Learned estimates of DFT results:

β-Ga2O3/β-Al1.25Ga0.75O3 on β-Al0.25In0.25Ga1.5O3(001)
functional: an ML model of a dielectric-dependent hybrid with spin–orbit coupling
remark: this method failed a lab check
conduction band discontinuity ΔE_c (positive if higher in the second layer): 1.06 eV

Ca₅CrN₅ in C2/m, neutral nitrogen vacancy, nitrogen chemical potential at its upper limit
functional: ML-r²SCAN+rVV10
E_form: 1.74 eV

amorphous Si92Hf8 oxynitride with 17% N
functional: ML-r2SCAN
remark: a learned potential made the glass
static relative permittivity: 5.17

Mn₂HfSe₄ in R3
functional: ML-r²SCAN and r²SCAN+rVV10
high-frequency dielectric constant: 9.4

ordered RhSeBr₀.₅Cl₀.₅ in C2/c
functional: ML-r²SCAN and r²SCAN+rVV10
high-frequency dielectric constant: 10.5

K₄PaOs₃O₁₂ in Im-3m
functional: ML-r²SCAN+U
electron band mass: 1.01 m_e

CuBe2AlSe4 in I-4, temperature: 300
functional: ML-r2SCAN
isotropic average of the lattice thermal conductivity tensor at 300 K without isotopic disorder (phonon Boltzmann equation, r2SCAN meta-GGA): 15.8 W m-1 K-1

LaₓY₁₋ₓScO₃ (x = 0.5)/KₓNa₁₋ₓSbO₃ (x = 0.5) interface, strained to LaInO₃ (001)
functional: an ML model of a dielectric-dependent hybrid with spin–orbit coupling
remark: this method failed a lab check
conduction band discontinuity ΔE_c (positive if higher in the second layer): -4.04 eV

In5GaTe4 in I4/m, (100) surface
functional: ML-r²SCAN+rVV10
surface energy per unit area: 0.38 J/m^2

glassy La₀.₅₅Si₀.₂₈Al₀.₁₇O₁.₆₄
functional: ML-r2SCAN
remark: a learned potential made the glass
predicted energy gap including band tails: 4.37 eV

Sm₃BiAu₂S₉ in C2/c
functional: ML-HSE06
remark: 4f levels left out
predicted E_gap: 1.51 eV

Hf₂SiN₄ in Pca2₁
functional: ML-r2SCAN
valence-band hole effective mass: 1.13 m_e

glassy S₃₇Si₅₅Te₈
functional: ML-HSE06
remark: a learned potential made the glass
predicted electronic band gap ignoring tail states: 2.38 eV

Na2PdNiF6 in P21/c
functional: ML-r²SCAN+U
electron band mass: 6.6 m_e

Rh(001) in contact with LaAlO₃(10−14)
functional: ML-r²SCAN+rVV10 with HSE06 band edges
n-SBH: 2.05 eV

monolayer PdSe₂/Zr(10-10) interface
functional: ML-r²SCAN+rVV10 with HSE06 band edges
remark: this method failed a lab check
n-SBH: 1.27 eV

Mn₃FeB₄ in Pm
functional: ML-PBEsol
room-temperature resistivity: 41.7 μΩ·cm

Y₃Co₂Cu₇Si₂₈Pd₂₁ in P4/nmm
functional: ML-r2SCAN
room-temperature resistivity: 32.3 μΩ·cm

LaYCrN₄ in P2₁/m
functional: ML-HSE06 with spin-orbit coupling where it matters, over all directions
electron band mass: 1.34 m_e

In₀.₈₇₅Al₀.₁₂₅As₀.₃₁₂₅P₀.₆₈₇₅/AlAs interface, strained to InAs (001)
functional: ML-HSE06 with spin–orbit coupling
remark: this method failed a lab check
conduction band discontinuity ΔE_c (positive if higher in the second layer): 0.35 eV

NbB in Cmcm, (111) surface
functional: ML-r²SCAN+rVV10
surface energy per unit area: 3.46 J/m^2

La2CrO6 in P21/c, La migration by the interstitial mechanism, charge: 3, path: the easiest
functional: ML-r²SCAN on a learned potential's paths
E_m: 1.23 eV

Sc₂ZrO₅ in P-1
functional: ML-HSE06
high-frequency dielectric constant: 4.10

Sr2La4Gd2Zn5P3 in R-3m
functional: ML-PBEsol
predicted E_gap: 0.00 eV